Surrogate-model predictions

Li on Ca's site next to Nb on Ca's site in CaF2 (Fm-3m) was studied in ML-estimated HSE06, where its complex binding energy (energy released on pairing) for neutral pair from neutral constituents equals 6.46 eV. A germanium-site vacancy paired with indium replacing germanium (V_Ge–In_Ge) in rutile GeO₂ was studied in estimated HSE06, where its complex binding energy (energy released on pairing) for Fermi energy at the conduction band edge equals -1.11 eV. Within ML-estimated HSE06, Mo on W's site next to Nb on W's site in 2H-WSe2 (P63/mmc) is found to have a complex binding energy (energy released on pairing) for Mo_W× + Nb_W′ ⇌ (Mo_W–Nb_W)′ of -0.17 eV. Within ML-estimated HSE06, tin replacing silicon paired with silicon on the nitrogen site (Sn_Si–Si_N) in beta-Si₃N₄ (P6₃/m) is found to have a complex binding energy (energy released on pairing) for Si_N• + Sn_Si× ⇌ (Si_N–Sn_Si)• of 0.69 eV. Within ML-predicted HSE06, the hydrogen interstitial paired with the chlorine interstitial (Hᵢ–Clᵢ) in Si is found to have a complex binding energy (energy released on pairing) for Fermi energy at the conduction band edge of 1.65 eV. The manganese interstitial paired with the fluorine interstitial (Mnᵢ–Fᵢ) in anatase TiO₂ was studied in ML-predicted HSE06, where its complex binding energy (energy released on pairing) for Fᵢ′ + Mnᵢ× ⇌ (Fᵢ–Mnᵢ)′ equals 0.21 eV. The nickel interstitial paired with a substitutional bismuth impurity (Niᵢ–Bi_Ge) in Ge was studied in estimated HSE06, where its complex binding energy (energy released on pairing) for Fermi energy at the valence band edge equals -0.1 eV. Ca on C's site next to Ge on Si's site in 4H-SiC (P63mc) was studied in ML-estimated HSE06, where its complex binding energy (energy released on pairing) for Fermi energy at mid-gap equals 0.38 eV. Within surrogate HSE06, the vanadium interstitial paired with manganese replacing aluminum in AlN is found to have a complex binding energy (energy released on pairing) for Mn_Al′ + vanadiumᵢ• ⇌ (Mn_Al–vanadiumᵢ)× of 1.44 eV. Zirconium replacing aluminum paired with strontium replacing lanthanum (Zr_Al–Sr_La) in rhombohedral perovskite AlLaO₃ was studied in ML-predicted HSE06, where its complex binding energy (energy released on pairing) for Fermi energy at the valence band edge equals 0 eV. Within ML-HSE06, manganese replacing tin paired with fluorine replacing oxygen (Mn_Sn–F_O) in alpha-SnO (P4/nmm) is found to have a complex binding energy (energy released on pairing) for neutral pair from neutral constituents of 0.43 eV. Within surrogate HSE06, sodium replacing zinc paired with iodine replacing oxygen (Na_Zn–I_O) in ZnO is found to have a complex binding energy (energy released on pairing) for Fermi energy at mid-gap of 0.81 eV.